Estimates for ideal, clean interfaces

PuBr3-type DyCl₃(010)/tetragonal CuInSe₂(110) was studied in ML-estimated r2SCAN+rVV10, where its work of separation equals 0.23 J/m².

Within ML-estimated r2SCAN+rVV10, tetragonal ZrS(001)/cubic BaSe(100) (remark: this method failed a lab check: work of separation) is found to have a work of separation of 0.41 J/m².